# Properties predicted by machine learning for possibly hypothetical materials

PtIrAu14 (Amm2, No. 38) by ML-DFT-r2SCAN → plasma energy 5.27 eV